These calculated values have been blurred a little, so none is exact

crystal; symmetry; system; functional; remark; result
4H-SiC; -; complex formed by O incorporated on the C sublattice and interstitial F (O_C–F_i); approximate HSE; -; complex binding energy for neutral defects (energy cost of separating the pair) 3.86 eV
InGaZnO4; P2/m, no. 10; complex formed by Al incorporated on the Zn sublattice and interstitial H (Al_Zn–H_i), long-range-ordered alloy; approximate HSE; -; complex binding energy for neutral defects (energy cost of separating the pair) -0.41 eV
InP; -; complex formed by antisite P on the In sublattice and Sn incorporated on the In sublattice (P_In–Sn_In); approximate HSE; -; complex binding energy for EF at the VBM (energy cost of separating the pair) -0.66 eV
ferroelectric orthorhombic HfO2; -; complex formed by Ta incorporated on the Hf sublattice and Zr incorporated on the Hf sublattice (Ta_Hf–Zr_Hf); approximate HSE; -; (3-/1-) transition level below the conduction band 0.85 eV
alpha-Al2O3; R-3c, no. 167; complex formed by C incorporated on the O sublattice and C incorporated on the O sublattice (C_O–C_O); approximate HSE; a level of C_O–C_O may be missing; complex binding energy for (C_O–C_O) (q = 0) from C_O (q = 0) + C_O (q = 0) (energy cost of separating the pair) 3.43 eV
GaP; -; complex formed by N incorporated on the P sublattice and a Ga vacancy (N_P–V_Ga); approximate HSE; N_P–v_Ga can rearrange into a lower defect; (2-/1-) double acceptor level above the valence band 1.23 eV
alpha-quartz GeO2; -; complex formed by Al incorporated on the Ge sublattice and Al incorporated on the Ge sublattice (Al_Ge–Al_Ge); approximate HSE; the host may rearrange around Al_Ge–Al_Ge(0); complex binding energy for neutral defects (energy cost of separating the pair) 0.4 eV
zircon-type ZrSiO4; -; complex formed by Al incorporated on the Si sublattice and N incorporated on the O sublattice (Al_Si–N_O); approximate HSE; the host may rearrange around N_O(+4); complex binding energy for (Al_Si–N_O) (q = +3) from Al_Si (q = -1) + N_O (q = +4) (energy cost of separating the pair) 3.77 eV
AlN; -; complex formed by Ca incorporated on the Al sublattice and S incorporated on the N sublattice (Ca_Al–S_N); approximate HSE; -; complex binding energy for (Ca_Al–S_N) (q = +1) from Ca_Al (q = 0) + S_N (q = +1) (energy cost of separating the pair) 0.32 eV
diamond cubic Si; Fd-3m; P on Si's site next to Sb on Si's site; approximate HSE; -; complex binding energy for neutral defects (energy cost of separating the pair) 0.49 eV
monoclinic ZrO2; -; complex formed by Ti incorporated on the Zr sublattice and interstitial O (Ti_Zr–O_i); approximate HSE; -; (0/1+) donor level above the valence band 1.06 eV
HfSiO4; I41/amd; P on Si's site next to P on Si's site; approximate HSE; "some electrons of P_Si–P_Si(-4) may be the host's own; P_Si–P_Si(-4) may not be converged; some electrons of P_Si–P_Si(-6) may be the host's own; P_Si–P_Si(-6) may not be converged; the host may rearrange around P_Si–P_Si(-6)"; (6-/4-) transition level below the conduction band -0.34 eV
hexagonal BN; -; complex formed by C incorporated on the N sublattice and Si incorporated on the B sublattice (C_N–Si_B); approximate HSE; -; complex binding energy for EF at the VBM (energy cost of separating the pair) 0.19 eV
wurtzite ZnO; P63mc; F on O's site next to a vacancy of O; approximate HSE; -; complex binding energy for (F_O–V_O) (q = +3) from F_O (q = +1) + V_O (q = +2) (energy cost of separating the pair) -1.06 eV
rutile TiO2; -; complex formed by Al incorporated on the Ti sublattice and Nb incorporated on the Ti sublattice (Al_Ti–Nb_Ti); approximate HSE; sensitive to the host's soft mode; (0/1+) donor level above the valence band 0.04 eV
GaN; -; complex formed by Al incorporated on the Ga sublattice and a Ga vacancy (Al_Ga–V_Ga); approximate HSE; -; complex binding energy for neutral defects (energy cost of separating the pair) 0.12 eV
beta-Si3N4; -; complex formed by Al incorporated on the Si sublattice and interstitial O (Al_Si–O_i); approximate HSE; -; complex binding energy for (Al_Si–O_i) (q = +1) from Al_Si (q = 0) + O_i (q = +1) (energy cost of separating the pair) 0.61 eV
zinc-blende GaAs; F-43m; Se on As's site next to Te on As's site; approximate HSE; -; complex binding energy for (Se_As–Te_As) (q = +2) from Se_As (q = +1) + Te_As (q = +1) (energy cost of separating the pair) -0.37 eV
HfZrO4; Pc; N on O's site next to N on O's site, an ordered alloy; approximate HSE; -; complex binding energy for neutral defects (energy cost of separating the pair) 1.43 eV
ZnSe; -; zinc divacancy (V_Zn–V_Zn); approximate HSE; "v_Zn–v_Zn(0) can rearrange into a lower defect; the host may rearrange around v_Zn–v_Zn(0); v_Zn–v_Zn can rearrange into a lower defect; the host may rearrange around v_Zn(+1)"; complex binding energy for EF at the VBM (energy cost of separating the pair) 1.29 eV
diamond-cubic C; Fd-3m, no. 227; diffusion of the In_C-V_C complex, q = +1; approximate r²SCAN; At the highest saddle the closed shell isn't the lowest electronic state; migration barrier for 3D percolation 10.75 eV
zinc-blende Si0.5Ge0.5; -; complex formed by a Ge vacancy and interstitial F (V_Ge–F_i), long-range-ordered alloy; approximate HSE; "v_Ge–F_i(0) can rearrange into a lower defect; v_Ge–F_i can rearrange into a lower defect; v_Ge(0) can rearrange into a lower defect; F_i can rearrange into a lower defect"; complex binding energy for neutral defects (energy cost of separating the pair) 2.42 eV
alpha-quartz SiO2; P3221, no. 154; complex formed by C incorporated on the O sublattice and an O vacancy (C_O–V_O); approximate HSE; "C_O–v_O(+2) has rearranged away from the named sites; the host may rearrange around C_O–v_O(+2); a lower state of C_O–v_O(+2) may be missing; C_O–v_O(+2) may not be converged"; complex binding energy for (C_O–V_O) (q = +2) from C_O (q = 0) + V_O (q = +2) (energy cost of separating the pair) 1.13 eV
Ni; -; diffusion of the Mg_Ni-V_Ni complex; approximate r²SCAN; -; migration barrier for 3D percolation 1.46 eV
2H-MoS2; -; complex formed by Cl incorporated on the S sublattice and N incorporated on the S sublattice (Cl_S–N_S); approximate HSE; -; complex binding energy for neutral defects (energy cost of separating the pair) 1.88 eV
TiSi2; Fddd; Zr migration by the vacancy mechanism, C54, on Ti's site, paired with a vacancy of Ti; approximate r²SCAN; -; migration barrier for 3D percolation 4.25 eV
ZnTe; -; migration of the K interstitial, q = +1; approximate r²SCAN; The lowest form's or the saddle's largest moves, in the smaller cell and then in HSE06, add up to over 0.8 Å, so HSE06's value is less sure; migration barrier for 3D percolation 1.1 eV
2H-WSe2; P63/mmc, no. 194; complex formed by Nb incorporated on the W sublattice and interstitial H (Nb_W–H_i); approximate HSE; -; complex binding energy for (Nb_W–H_i) (q = 0) from Nb_W (q = -1) + H_i (q = +1) (energy cost of separating the pair) 0.94 eV
zinc-blende BAs; F-43m, no. 216; migration of the Sn interstitial, q = +2; approximate HSE; "r2SCAN's barrier changed by +1.13 eV from the smaller supercell to the larger, so it may not be converged in the cell's size; In r2SCAN the search met a form with two or more host atoms on other elements' sites, 2.9 eV under the path's top"; migration barrier for 3D percolation 3.19 eV
Ge; -; complex formed by a substitutional B impurity and a substitutional Ga impurity (B_Ge–Ga_Ge); approximate HSE; -; complex binding energy for neutral defects (energy cost of separating the pair) -0.47 eV
A-type La2O3; -; complex formed by Sr incorporated on the La sublattice and Y incorporated on the La sublattice (Sr_La–Y_La); approximate HSE; -; complex binding energy for (Sr_La–Y_La) (q = 0) from Sr_La (q = 0) + Y_La (q = 0) (energy cost of separating the pair) -0.02 eV